Task: estimate the ML-r2SCAN meta-GGA result for InRhSe3 (space group Pnma).
Answer: mdh* 2.7 m0

Q: What does ML-r2SCAN+rVV10 give for C9H6Nb3O7Tb (space group P-1, No. 2)?
A: The mdh* is 7 m0.

Task: estimate the ML-r2SCAN+rVV10 result for Ca3YBi3 (space group P213, No. 198).
Answer: mdh* 0.5 m0

Q: What does ML-r2SCAN+U give for ZnCoO2 (space group R3m, No. 160)?
A: The mdh* is 6 m0.